Estimates for ideal, clean interfaces

With surrogate r2SCAN+rVV10, we obtain for C2/m TaAs2(20-1) on P63/mmc Dy(10-11) a work of separation of 3.16 J/m^2.
With surrogate r2SCAN+rVV10, we obtain for the bcc Nb (100)/monoclinic ZnV2O6 (10-1) interface (remark: this method failed a lab check: work of separation) a work of separation of 3.29 J/m^2.
Calculations on Pbcm CaNb2O4(100) on P42/mnm MgF2(100) with surrogate r2SCAN+rVV10 yield a work of separation of 0.64 J/m^2.
With surrogate r2SCAN+rVV10, we obtain for the A15 Cr3Si (110)/tetragonal Sn (101) interface a work of separation of 3.65 J/m^2.
With surrogate r2SCAN+rVV10, we obtain for the rhombohedral LaCuO2 (01-12)/tetragonal InGaAs2 (001) [zincblende (100)] interface a work of separation of 0.97 J/m^2.
With surrogate r2SCAN+rVV10, we obtain for the cubic LaCd (110)/cubic MgAu (110) interface a work of separation of 1.78 J/m^2.
With surrogate r2SCAN+rVV10, we obtain for the hexagonal PdTe (10-10)/cubic NaCl (100) interface (remark: this method failed a lab check: work of separation) a work of separation of 0.19 J/m^2.
With surrogate r2SCAN+rVV10, we obtain for the cubic ScSb (100)/cubic CsAu (110) interface (remark: this method failed a lab check: work of separation) a work of separation of 0.63 J/m^2.